Calculated results with some random noise added

Formula	Symmetry	System	Method	Binding energy (positive if they attract) (between neutral defects) [eV]
monoclinic HfO2	P21/c	Si on Hf's site next to Y on Hf's site	approximate HSE06	1.13